Within ML-r²SCAN+rVV10 with HSE06 band edges, YGe3 (010) deposited on ZnSnSb2 (100) (remark: this method failed a lab check) is found to have an electron barrier of 0.38 eV.
Within ML-r²SCAN+rVV10, a-C77N5Si18 (ρ = 3.056 g/cm³) (remark: a learned potential made the glass) is found to have a formation energy of 0.47 eV/atom.